Machine-learning estimates, not calculations

We ran ML-predicted HSE06 on Sb atom at an interstitial site, q = +1 in wurtzite BeO and found that its activation energy for migration is 1.61 eV.
We ran ML-r2SCAN on diffusing Fe interstitials in the +2 charge state in HfO2 (P21/c) (monoclinic) and found that its migration energy is 3.41 eV.
When vacancy-mediated carbon diffusion in ZnO (P63mc) (wurtzite, on O's site, paired with a vacancy of O, charge +2) is calculated with ML-HSE06, the migration energy is 1.71 eV.
When vacancy-mediated S diffusion in Ir (Fm-3m) (fcc, on Ir's site, paired with a vacancy of Ir) is calculated with ML-estimated r2SCAN, the hopping barrier for long-range diffusion is 1.64 eV.
When vacancy-mediated nickel diffusion in ZrO2 (P21/c) (monoclinic, on Zr's site, paired with a vacancy of Zr, charge -2) is calculated with ML-predicted r2SCAN, the migration barrier is 3.13 eV.
We ran ML-estimated HSE06 on the P interstitial in charge state 0 in Ge (diamond-cubic) and found that its activation energy for migration is 0.48 eV.
We ran ML-estimated HSE06 on Mo in interstitial configuration in charge state 0 in GaSb (zinc-blende) and found that its kinetic barrier to long-range diffusion is 1.13 eV.
We ran ML-estimated r2SCAN on Ta substituting Si and migrating via a Si vacancy [-1] in SiC (P63mc) (4H) and found that its hopping barrier for long-range diffusion is 4.14 eV.
We ran ML-r2SCAN on C migration by the vacancy mechanism in GeO2 (P42/mnm) (rutile, on O's site, paired with a vacancy of O, charge 0) and found that its long-range migration barrier is 2.85 eV.
We ran surrogate r2SCAN on the W_C–V_C complex in the +2 charge state in C (Fd-3m) (diamond-cubic) and found that its energy barrier for diffusion (excluding formation) is 8.56 eV.
We ran surrogate r2SCAN on migration of interstitial Nb in ZnSe (F-43m) (zinc-blende, charge +4) and found that its diffusion barrier is 1.62 eV.
When Fe migration by the interstitial mechanism in TiO2 (P42/mnm) (rutile, charge +3) is calculated with ML-predicted r2SCAN, the diffusion barrier is 1.05 eV.
When the F interstitial carrying total charge +1 in Sc2O3 (Ia-3) (bixbyite) is calculated with ML-predicted HSE06, the activation energy for migration is 2.74 eV.
When Cu on N moving with a neighbouring V_N in TaN (P-6m2) (WC-type) is calculated with ML-predicted r2SCAN, the diffusion barrier is 4.71 eV.
When N-site C with an adjacent N vacancy in the -2 charge state in Si2N2O (orthorhombic) is calculated with ML-r2SCAN, the diffusion barrier is 4.42 eV.
When the +2 state of mobile interstitial Ba in rock-salt MgO is calculated with ML-estimated r2SCAN, the kinetic barrier to long-range diffusion is 2.49 eV.
We ran ML-predicted r2SCAN on migration of interstitial Hf in Y2O3 (Ia-3) (bixbyite, charge +4) and found that its migration barrier is 2 eV.
We ran ML-r2SCAN on H(Ni) diffusing via V(Ni) in Ni (fcc) and found that its kinetic barrier to long-range diffusion is 0.83 eV.
We ran surrogate HSE06 on Nb(i) [0] in Si3N4 (P63/m) (β-phase) and found that its migration barrier is 0.95 eV.
We ran estimated HSE06 on Hf hopping via vacancies in GaP (F-43m) (zinc-blende, on Ga's site, paired with a vacancy of Ga, charge -2) and found that its activation energy for migration is 2.16 eV.
We ran ML-predicted r2SCAN on Al_Si–V_Si pair in orthorhombic NiSi and found that its activation energy for migration is 1.65 eV.
We ran estimated HSE06 on Co(i)(+3) in BN (zinc-blende) and found that its hopping barrier for long-range diffusion is 3.07 eV.
When Ni-site Ga with an adjacent Ni vacancy in fluorite-type NiSi2 is calculated with surrogate r2SCAN, the diffusion barrier is 3.45 eV.
When P_i(0) in SiGe (ordered zinc-blende) is calculated with ML-estimated HSE06, the migration barrier is 1.02 eV.
We ran ML-estimated r2SCAN on interstitially diffusing As, q = -1 in ZnTe (F-43m) (zinc-blende) and found that its diffusion barrier is 0.58 eV.
We ran ML-predicted r2SCAN on the +3 state of Fe_i in GaAs (F-43m) (zinc-blende) and found that its rate-limiting migration barrier is 0.86 eV.
When interstitial Ta atoms with charge +4 in BAs (zinc-blende) is calculated with estimated r2SCAN, the migration barrier is 2.6 eV.
When gold hopping via vacancies in Pt (Fm-3m) (fcc, on Pt's site, paired with a vacancy of Pt) is calculated with surrogate r2SCAN, the migration barrier is 1.51 eV.
When Ga in interstitial configuration with charge +1 in zinc-blende ZnS is calculated with surrogate HSE06, the migration barrier is 0.96 eV.
When Mo migration by the interstitial mechanism in InP (F-43m) (zinc-blende, charge 0) is calculated with ML-r2SCAN, the hopping barrier for long-range diffusion is 1.12 eV.
When the 0 state of S(i) in cuprite Cu2O is calculated with ML-estimated HSE06, the migration barrier is 0.6 eV.
When tin migration by the interstitial mechanism in YF3 (Pnma) (orthorhombic, charge +2) is calculated with ML-estimated r2SCAN, the migration barrier is 1.38 eV.